Machine-learning estimates, not calculations

When a vacancy of C next to interstitial Cl in C (Fd-3m) is calculated with surrogate HSE06, the binding energy (positive if they attract) (Fermi level at mid-gap) is 7.7 eV. When a complex of La on the Ge sublattice and a single Al atom replacing Ge at nearest-neighbour separation in rutile GeO2 is calculated with estimated HSE06, the complex binding energy with E_F at the valence band's top is 1.03 eV. When the nearest-neighbour configuration of one F atom in place of a host O atom and a single Mo atom replacing Ga in beta-Ga2O3 is calculated with estimated HSE06, the binding energy (positive if they attract) (F_O(+1) + Mo_Ga(+3) → F_O–Mo_Ga(+4)) is -1.34 eV. When F on O's site next to Se on O's site in bixbyite Sc2O3 is calculated with ML-estimated HSE06, the charge-neutral pair binding energy is 0.38 eV. We ran ML-estimated HSE06 on the Ti_Hf-Fe_i complex in m-HfO2 and found that its binding energy of the neutral pair is 0.66 eV. We ran ML-predicted HSE06 on tellurium on the oxygen site beside substitutional gallium on the silicon sublattice in alpha-quartz SiO2 and found that its binding energy (positive if they attract) (Ga_Si(-1) + Te_O(0) → Ga_Si–Te_O(-1)) is 0.63 eV. When Sb_int(-1) in rhombohedral LaAlO3 is calculated with surrogate r2SCAN, the rate-limiting migration barrier is 0.88 eV. When interstitial vanadium diffusion in bixbyite yttrium(III) oxide (q=+3) is calculated with ML-predicted r2SCAN, the migration barrier is 1.96 eV. We ran ML-predicted r2SCAN on interstitial Hf atoms with charge +2 in zircon, ZrSiO4 and found that its activation energy for migration is 0.62 eV. When the +1 state of interstitially diffusing Co in LiTaO3 (rhombohedral) is calculated with estimated HSE06, the hopping barrier for long-range diffusion is 1.36 eV. When Cd on Ga's site next to Ta on Ga's site in wurtzite GaN (P63mc) is calculated with ML-estimated HSE06, the Fermi-level-dependent binding energy at the valence band's top is 0.62 eV. When a complex of the C-on-Si substitution and Bi at a site normally held by Si at nearest-neighbour separation in 4H-SiC is calculated with ML-HSE06, the fixed-charge binding energy (q = +1) is 0.27 eV. When Sb_Si–V_Si pair, q = +2 in Si (diamond-cubic) is calculated with ML-estimated HSE06, the migration barrier is 1.6 eV. We ran ML-HSE06 on Sb occupying one Hf site next to Cu occupying one Hf site in HfZrO4 (Pc) (an ordered alloy) and found that its binding energy (positive if they attract) (Cu_Hf(-1) + Sb_Hf(+1) → Cu_Hf–Sb_Hf(0)) is 0.49 eV. We ran ML-estimated HSE06 on the 1NN complex of Sc on the Zn sublattice with substitutional C on the O site in wurtzite ZnO and found that its binding energy (positive if they attract) (C_O(0) + Sc_Zn(+1) → C_O–Sc_Zn(+1)) is -0.05 eV. We ran surrogate HSE06 on a nearest-neighbor pair of a F_i interstitial and Sc replacing a Ti atom in anatase TiO2 and found that its binding energy evaluated at the host's own trapped hole's level is 0.48 eV. We ran estimated HSE06 on a complex of Ba on the Zr site and substitutional Si on the O sublattice in monoclinic ZrO2 and found that its E_B (neutral) is 4.71 eV. We ran ML-estimated HSE06 on the Al vacancy paired with a C atom at an interstitial site in theta-Al2O3 (C2/m) (remark: shallow levels aren't counted) and found that its -3/-5 ionization level above the VBM is 6.35 eV. We ran estimated HSE06 on an interstitial Cu atom next to Sc at a site normally held by Mg in MgO (Fm-3m) (remark: shallow levels aren't counted) and found that its location of ε(+2/0) above the valence band edge is 5.13 eV. We ran surrogate HSE06 on a nearest-neighbor pair of titanium on the silicon site and substitutional arsenic on the silicon sublattice in β-Si3N4 (P63/m) and found that its binding energy associated with As_Si(+1) + Ti_Si(0) → As_Si–Ti_Si(+1) is 0.08 eV. We ran surrogate HSE06 on Se in place of one As atom beside Lu in place of one Ga atom in zinc-blende GaAs (F-43m) and found that its binding energy (positive if they attract) (Lu_Ga(0) + Se_As(+1) → Lu_Ga–Se_As(+1)) is 0.18 eV. We ran ML-HSE06 on Ba in place of one B atom paired with substitutional La on the B sublattice in h-BN (P63/mmc) and found that its complex binding energy for total charge +2 is 1.43 eV. We ran ML-estimated r2SCAN on La hopping via vacancies in YOF (R-3m) (rhombohedral, on Y's site, paired with a vacancy of Y, charge -3) and found that its kinetic barrier to long-range diffusion is 3.14 eV. When one Ta atom in place of a host Al atom directly beside Ta at a site normally held by Al in zinc-blende AlAs (F-43m) is calculated with surrogate HSE06, the stabilization energy of the pair in Ta_Al(+2) + Ta_Al(+2) → Ta_Al–Ta_Al(+4) is -1.28 eV.